Surrogate-model predictions

With estimated r2SCAN+rVV10, we obtain for Nb3Ge(100) covered by TiSe2(0001) a work per unit area to separate the interface into two free surfaces of 2.1 J m⁻².